Wherever a method is named below, the value is a machine-learned estimate of what it would give, not a calculation or measurement. Some random noise has been added.

For a complex of a Zn substitutional on Ge and a vanadium interstitial defect in zincblende SiGe (ordered alloy phase), the binding energy E$_{b}$ (neutral defects, > 0 is attractive) at the ML-HSE06 hybrid DFT level of theory is about 1.7 eV.
Applied to Bi on In's site next to interstitial Au in bixbyite In2O3 (Ia-3), ML-HSE06 hybrid DFT gives the binding energy (positive if they attract) (between neutral defects) as 1.43 eV.
When Re on Ge's site next to Re on Ge's site in diamond-cubic Ge (Fd-3m) is treated with ML-HSE06 hybrid DFT, the Eb for neutral defects (energy cost of separating the pair) is 1.8 eV.
The short answer is that the ML-HSE06 hybrid DFT binding energy (positive if they attract) (between neutral defects) for Pd on Ge's site next to interstitial Zn in diamond-cubic Ge (Fd-3m) is 2.2 eV.
For the Pt-Hf pair (Pt_i–Hf_i) in tetragonal HfSiO4 (hafnium silicate) (I41/amd, no. 141), the E_b (neutral pair from neutral constituents, energy cost of separating the pair) expected from ML-HSE06 hybrid DFT is about 2.9 eV.
The ML-r2SCAN+rVV10 value of the relaxed separation work for an overlayer of Nb(110) on HfSi2(111) with a sheet density of 1.4e15 O atoms per cm² at the buried interface (remark: this method has passed no lab check, and failed one on pairs that react) is 1.30 J/m².
Note on the S interstitial at the buried interface of Re-covered Si(111) (remark: an idealized interface): best-site segregation energy (interface minus semiconductor interior) with ML-r2SCAN meta-GGA is -1.6 eV.
For the work of adhesion (energy per area to part the interface into relaxed surfaces, leaving the impurity where the energy is lower) for the Al(111)/HfSi2(101) junction incorporating 9.4e14 atoms/cm² of F (remark: not checked against measurements), the ML-r2SCAN meta-GGA value is about 1.03 J/m².
In the ML-r2SCAN meta-GGA description of the Ni3Ge/Ge(111) heterointerface hosting interstitial Fe (remark: an idealized interface), the bulk-to-interface segregation energy is -2.3 eV.
Evaluating the total binding energy (energy released on assembling the neutral cluster from isolated neutral defects) for a vacancy whose nearest neighbours include one As and three N in Ge (germanium) with ML-HSE06 hybrid DFT gives 7.2 eV.
As for the Pt(111)/YF3(010) interface after the addition of a sheet density of 1.2e15 O atoms per cm² (remark: this method failed a lab check: a work of adhesion's change between two substrates), the relaxed separation work with ML-r2SCAN+rVV10 comes out at about 0.3 J/m².
The ML-HSE06 hybrid DFT binding energy E_b (> 0 is attractive) for neutral pair from neutral constituents for the complex formed by a substitutional Cl atom and a substitutional Hf atom in diamond-cubic Ge (Fd-3m) is 1.99 eV.
Q: What is the ML-r2SCAN meta-GGA work of separation after relaxation for Sb(0001) on YB6(111) with 9.5e14 atoms/cm² of F where the two meet (remark: not checked against measurements)? A: 0.2 J/m².
Evaluating the dopant segregation energy (best interface site relative to the semiconductor interior, negative if the interface is preferred) for substitutional Te on the Si site at the interface between Lu and Si(110) (remark: an idealized interface) with ML-r2SCAN meta-GGA gives -2.04 eV.
The film-substrate work of separation (including relaxation, with the impurity remaining on the surface where it is more stable) obtained with ML-r2SCAN meta-GGA for the Pt3Sn(111)-on-MgF2(101) interface carrying S at a dose of 7.9e14 cm^-2 (remark: not checked against measurements) is 0.1 J/m².
Estimated impurity-modified work of separation for the W(110)/NbC(110) interface with 12.9 atoms/nm² of F (remark: not checked against measurements) (ML-r2SCAN meta-GGA): 1.47 J/m².
